Estimated by a model fitted to DFT

estimated r²SCAN+rVV10 run on P21/c Co2Al9(101) on P63/mmc MoTe2(0001) (remark: this method failed a lab check: work of separation) finished: separation work = 0.96 J m-2
estimated r²SCAN+rVV10 run on tetragonal protactinium(101) with a cubic aluminum(100) overlayer finished: separation work = 2.8 J m-2
estimated r²SCAN+rVV10 run on Pm-3m HfRu(110) on P63/mmc Ru2B3(10-11) finished: separation work = 4.84 J m-2
estimated r²SCAN+rVV10 run on cubic boron arsenide (110) with a cubic silver oxide (100) overlayer finished: separation work = 1.35 J m-2
estimated r²SCAN+rVV10 run on Pnma SrY2O4(100) on P63mc CdS(10-10) finished: separation work = 0.65 J m-2
estimated r²SCAN+rVV10 run on orthorhombic antimony selenide (101) with a cubic scandium trialuminide (110) overlayer (remark: this method failed a lab check: work of separation) finished: separation work = 1.67 J m-2
estimated r²SCAN+rVV10 run on cubic platinum(111) with a tetragonal Hf3Ge2(110) overlayer finished: separation work = 5.33 J m-2
estimated r²SCAN+rVV10 run on P-421m AgYTe2(001) on Fm-3m Cs2SnCl6(100) finished: separation work = 0.35 J m-2
estimated r²SCAN+rVV10 run on cubic cobalt monosilicide (100) with a cubic terbium monotelluride (100) overlayer finished: separation work = 2 J m-2
estimated r²SCAN+rVV10 run on tetragonal hafnium silicate (110) with a hexagonal BaAg5(10-10) overlayer (remark: this method failed a lab check: work of separation) finished: separation work = 0.78 J m-2
estimated r²SCAN+rVV10 run on cubic hafnium carbide (100) with an orthorhombic Hf3AlN(001) overlayer finished: separation work = 2.93 J m-2
estimated r²SCAN+rVV10 run on osmium dioxide (101) (rutile structure)/lanthanum(001) interface (remark: this method has passed no lab check, and failed one on pairs that react) finished: ideal work of separation (W_sep) = 4.02 J m-2
estimated r²SCAN+rVV10 run on orthorhombic nickel monosilicide (001) with a tetragonal pentamolybdenum trisilicide (110) overlayer finished: separation work = 3.68 J m-2
estimated r²SCAN+rVV10 run on Ta-terminated tantalum nitride (0001) (ε-TaN structure)/CuZn(110) interface (remark: this method has passed no lab check, and failed one on pairs that react) finished: ideal work of separation (W_sep) = 4.92 J m-2
estimated r²SCAN+rVV10 run on orthorhombic indium phosphate (010) with a tetragonal barium trisulfide (101) overlayer finished: separation work = 0.88 J m-2
estimated r²SCAN+rVV10 run on I-42m V3S(110) on Pm-3m Sr3BiN(110) (remark: this method failed a lab check: work of separation) finished: separation work = 1.22 J m-2
estimated r²SCAN+rVV10 run on orthorhombic Pt3Ge2(100) with a cubic iron(110) overlayer finished: separation work = 3.75 J m-2
estimated r²SCAN+rVV10 run on cubic YRh2(100) with a cubic scandium dodecaboride (100) overlayer finished: separation work = 4.44 J m-2
estimated r²SCAN+rVV10 run on hexagonal Al5C3N(0001) with a cubic yttrium hexaboride (111) overlayer (remark: this method failed a lab check: work of separation) finished: separation work = 1.24 J m-2
estimated r²SCAN+rVV10 run on Zn(0001) on Sn-ended CaSnO3(010) (orthorhombic perovskite structure) (remark: this method failed a lab check: a work of adhesion's change between two substrates) finished: ideal work of separation (W_sep) = 1.12 J m-2
estimated r²SCAN+rVV10 run on cubic gold(111) with a hexagonal Nb2AlC(0001) overlayer finished: separation work = 4.19 J m-2
estimated r²SCAN+rVV10 run on rhombohedral PtCoO2(01-12) with a tetragonal cobalt distannide (101) overlayer finished: separation work = 1.79 J m-2
estimated r²SCAN+rVV10 run on orthorhombic Na2PtO2(011) with a hexagonal tungsten mononitride (10-10) overlayer (remark: this method failed a lab check: work of separation) finished: separation work = 0.82 J m-2
estimated r²SCAN+rVV10 run on tetragonal SrZnF4(001) with a hexagonal thallium(10-10) overlayer (remark: this method failed a lab check: work of separation) finished: separation work = 0.33 J m-2
estimated r²SCAN+rVV10 run on tetragonal zirconia(101) with a monoclinic Ir4Si5(100) overlayer (remark: this method failed a lab check: work of separation) finished: separation work = 1.66 J m-2
estimated r²SCAN+rVV10 run on P4/mmm TiAl(001) on R3m NiS(02-21) finished: separation work = 4.41 J m-2
estimated r²SCAN+rVV10 run on tetragonal ruthenium dioxide (110) with a cubic trichromium silicide (100) overlayer finished: separation work = 4.28 J m-2
estimated r²SCAN+rVV10 run on monoclinic Ni3Sn4(100) with an orthorhombic Ag3Sn(100) overlayer finished: separation work = 2.11 J m-2
estimated r²SCAN+rVV10 run on P63/mmc AuSn(10-11) on P63/mmc Os(0001) finished: separation work = 2.95 J m-2
estimated r²SCAN+rVV10 run on hexagonal neodymium(0001) with a tetragonal tantalum phosphide (101) overlayer finished: separation work = 3.33 J m-2
estimated r²SCAN+rVV10 run on hexagonal osmium(10-10) with a hexagonal Pt2B(10-10) overlayer finished: separation work = 4.42 J m-2
estimated r²SCAN+rVV10 run on hexagonal CaIn2P2(0001) with a cubic PtIn2(111) overlayer (remark: this method failed a lab check: work of separation) finished: separation work = 1.76 J m-2